W₃La/ZrO₂ by ML-DFT-r2SCAN (remark: a learned potential made the glass) => unrelaxed work of separation 3.01 J/m²
film of CaMg₂ on BAs (110) by ML-DFT-r2SCAN => interface energy -0.67 J/m²
YPdGe₃ in Cmmm, no. 65, Geᵢ migration, path: the easiest by ML-r2SCAN on a learned potential's paths => migration barrier 0.35 eV
Rb₃I₂Cl in P3̄m1, no. 164 by ML-DFT-HSE06 => estimated band gap 4.91 eV